ML estimates for materials that may not exist (not simulated directly):

According to ML-r2SCAN, MnSi/InGaAs2(001) has an interface energy per unit area of 2.1 J/m^2.

At the ML-r²SCAN with HSE06 band edges level, P_S in orthorhombic BaRh2Ge4S6 [Pbca] (optimal growth conditions for forming the defect) (remark: further charges may be stable) shows a formation energy ΔE_f with the Fermi level at the center of the bandgap of 0.7 eV.

At the ML-r²SCAN+rVV10 level, the Al(111)/Nb2C(01−12) interface (remark: this method failed a lab check) shows an interfacial cleavage energy of 3.3 J/m^2.

According to ML-HSE06 + SOC, the In0.5625Al0.3125Ga0.125P/InAlP (In fraction 0.5625) heterojunction, (001) orientation, at the in-plane lattice constant of AlAs0.375Sb0.625 (remark: this method failed a lab check) has a valence band discontinuity ΔE_v (positive if higher in In0.5625Al0.3125Ga0.125P) of 0.1 eV.

According to ML-r2SCAN, triclinic Sc5AsS6 [P-1] (for T = 300 K) has a lattice contribution to thermal conductivity in the isotopically pure limit of 6 W/(m·K).

According to ML-r2SCAN, rhombohedral LiLa2Zn3(0001) [R-3m] has an E_vac − E_F of 2.7 eV.

At the ML-r²SCAN with HSE06 band edges level, HfPt3/GaAs(001) (remark: this method failed a lab check) shows an n-SBH of 0.6 eV.

According to ML-HSE06, orthorhombic KAg3Nb12O32 [P222] has an estimated energy band gap of 3.0 eV.